1. Hf5Zr3 (Pmm2): ML-r²SCAN ω_p 3.73 eV
2. Hf3TaC2As2 (P3m1): ML-r²SCAN ω_p 3.75 eV